| crystal | space group | functional | predicted band gap E_g [eV] |
|---|---|---|---|
| Rh5B2 | Cmmm, no. 65 | ML-revTPSS | 0.00 |
| Y10ThTeN10 | P4/mmm, no. 123 | ML-DFT (PBEsol) | 0.00 |